Machine-learning estimates, not calculations

crystal, theory, work per unit area to separate the interface into two free surfaces [J m⁻²]
Im-3m Nb(100) on P-62m Pt2Ge(10-11), ML-predicted r²SCAN+rVV10, 5.03
Co2MnSi (111) (Fm-3m) with a ScSi (001) (Cmcm) overlayer, ML-predicted r²SCAN+rVV10, 3.75